Machine-learning estimates for known or invented materials (not simulated directly):

Calculations on Fm-3m Mg2Sn(111) on P3221 SnO2(01-11), fit 4 with ML-r2SCAN+rVV10 (remark: this method failed a lab check) yield a work of separation of 2.0 J/m².
Calculations on Cu2ZnGeSe4(001) on BaO2(001) with ML-r2SCAN+rVV10 with HSE06 band edges yield a valence offset (film less substrate) of 1.5 eV.
With an ML model of a learned potential, we obtain for non-crystalline 56.8SiO2·23.5La2O3·19.8SrO a density of 4.4 g/cm³.
Calculations on LaScO3/LaAl0.75Lu0.25O3 on LaAl0.75Lu0.25O3(001) with an ML model of a dielectric-dependent hybrid with spin–orbit coupling (remark: this method failed a lab check) yield a hole barrier from the first layer into the second of -0.1 eV.
With ML-r2SCAN with hybrid band edges, we obtain for amorphous Al1O1.29N0.14 on SiGe (remark: a learned potential made the glass; this method failed a lab check) an electron barrier of 1.9 eV.
Calculations on non-crystalline Sb36Te29S35 with ML-r2SCAN+rVV10 (remark: a learned potential made the glass) yield a formation energy of -0.1 eV/atom.
Calculations on In0.3125Al0.6875As0.75P0.25/Al0.0625Ga0.9375As on Ge(110) with ML-HSE06 with spin–orbit coupling (remark: this method failed a lab check) yield an electron barrier from the first layer into the second of 0.0 eV.
With ML-r2SCAN+rVV10, we obtain for monolayer BiOCl contacted by Tl(0001) a unrelaxed work of separation of 0.3 J/m².
Calculations on a neutral vacancy on the B sublattice (V_B) in Sc9BeCr2B15 (No. 189) (in the boron-rich limit) with ML-r2SCAN meta-GGA yield a formation energy of 2.4 eV.
Calculations on CsTl2F8 (No. 12) with ML-r2SCAN meta-GGA yield a hole mass of 5 m_e.
Calculations on Fe5Au4In (Amm2) with ML-r2SCAN meta-GGA yield a formation energy of 0.0 eV per atom.
With ML-r2SCAN with HSE06's shift, we obtain for amorphous S74P26 oxide (remark: a learned potential made the glass; this method failed a lab check) a predicted Tauc gap of 6.4 eV.